Compound & Space group & System & Functional & Remark & Result \\
\hline
interface of Zn0.9375Cd0.0625S0.1875Se0.8125 with Hg0.1875Mg0.8125S0.6875Se0.3125, (001) orientation, at the in-plane lattice constant of GaAs & - & - & ML-HSE06 with spin–orbit coupling & this method failed a lab check & valence band step from the second layer to the first layer 0.7 eV \\
interface of AlGaP (Al fraction 0.625) with InAlAs (In fraction 0.25), (001) orientation, at the in-plane lattice constant of GaP & - & - & ML-HSE06 with spin–orbit coupling & this method failed a lab check & valence band step from the second layer to the first layer -0.7 eV \\
Mn4Ni2Ga3 & P-3m1, No. 164 & - & ML-DFT (r2SCAN) & - & K0 117 GPa \\
BeSnAs2 & I-42d, No. 122 & - & ML-DFT (r2SCAN) & - & optical dielectric constant calculated with r2SCAN 11 \\
BeAl2O4(100) [Pnma] on top of La2SiO5(010) [P21/c] & - & - & ML-r2SCAN+rVV10 with HSE06 band edges & - & valence band step from the substrate to the film 0.2 eV \\
Na2CuBiO3 & Fdd2, No. 43 & - & ML-DFT (r2SCAN) & - & hole effective mass mp* 2.7 m0 \\
(010)-oriented Mg2CoSbO6 surface & P21/c, No. 14 & from the bulk band edges & ML-r2SCAN+U & - & valence band maximum below the vacuum level 7.2 eV \\
Ca2ScNbPbO8 & R-3m & - & ML-r2SCAN+U+rVV10 & - & estimated VBM–CBM gap 2.4 eV \\
melt-quenched amorphous silicon aluminum titanium oxide (Al/(Si+Al+Ti) = 0.35, Ti/(Si+Al+Ti) = 0.13) & - & - & an ML model of a learned potential & - & ρ 2.5 g/cc \\
PbCaIn2I4 & C2/m, No. 12 & - & ML-r2SCAN+rVV10 & - & hole effective mass mp* 0.4 m0 \\
melt-quenched amorphous SiAlON (28 at.% Si, 10.4 at.% Al, 41.9 at.% O and 19.7 at.% N) & - & - & ML-r2SCAN with HSE06's shift & a learned potential made the glass; this method failed a lab check & estimated Tauc gap energy ET 5.6 eV \\
LaLuI6 & R3, No. 146 & - & ML-hybrid DFT (HSE06) & - & ΔEf -1.6 eV per atom \\